C14H16CdN10O8 (space group P-1), Vac_C, growth conditions most conducive to defect formation by ML-r²SCAN with HSE06 band edges (remark: further charges may be stable) → formation energy with Fermi level in mid gap 0.7 eV